# Predictions of a model fitted to DFT for real and hypothetical materials (not calculations)

a-SiO2/a-HfO2 (oxide layer: 50% Ba + 50% Gd) was studied in ML-r2SCAN (remark: a learned potential made the glass; this method failed a lab check; the HfO2 is largely crystalline), where its Vth shift equals -0.970 V.
Within ML-r2SCAN, a-SiO2/a-HfO2 (oxide layer: 75% B + 25% Tl) (remark: a learned potential made the glass; this method failed a lab check; the HfO2 is largely crystalline) is found to have a Vth shift of -0.649 V.